Estimates, from a fitted model

For each compound: ML-estimated refractive index; ML-estimated thermal expansion coefficient α [10⁻⁶/K]; ML-estimated coefficient of thermal conductivity [W/(cm K)]; ML-estimated static dielectric constant
FeLiSe2O8 1.86 13.8 0.032 9.5
SrHVO4 1.85 12.7 0.024 9.7
SrH4Br2O2 1.71 27.5 0.012 8.2
RbSbPd2O4 2.33 15.8 0.029 9.5
Rb3P 2.42 40.0 0.0076 11.2
PtNa2F6 1.50 28.5 0.018 5.7
BeAlGeO5H 1.71 6.3 0.065 7.1
BaAs4Rh2O14 1.94 8.0 0.031 8.2
N2I8PdCl4 2.61 36.7 0.008 6.6
Nb3N5 3.83 6.8 0.12 42.1
CaMg0.96Fe0.04SiO4 1.62 9.0 0.032 8.0
Cs6Co2NiCl12 1.64 30.5 0.0064 5.8
ZnGe0.8Mn0.2O3 1.91 5.9 0.035 11.0
CuNa3C2IS6 2.01 25.2 0.0079 7.0
Sr2CuTe0.98W0.02O6 2.02 11.0 0.028 14.0
AgScGe2O6 1.87 5.9 0.027 9.7
Li2CaEr2O6 1.88 13.6 0.025 16.3
SbIF12 (space group Pa-3) 1.40 30.3 0.011 4.11
Cs6Mg3Hg2I16 1.91 33.4 0.0028 7.6
BaSO3 1.71 18.2 0.024 9.5
NaF0.26Cl0.74 1.51 38.0 0.048 5.8
NaMn0.5Co0.5F3 1.43 19.9 0.018 7.7
NbH8N2Cl7 1.76 32.4 0.011 5.7
Zn3As2S8 (space group P-4n2) 2.36 12.1 0.022 9.4
Tl2Mn2(TeO4)3 2.02 10.3 0.019 14.1
K3Si4Te2RhO17 1.70 12.7 0.025 6.4
Li9S3.88N0.12 2.00 26.2 0.056 8.6
FeSeI7 3.02 35.6 0.0077 7.4
FeNaSe2 2.93 20.3 0.029 12.6
Ca2SO5 1.62 14.4 0.023 9.0
H2Zn2Te3O12 1.88 11.3 0.029 10.6
In0.95Ga0.05As 3.49 5.3 0.11 15.1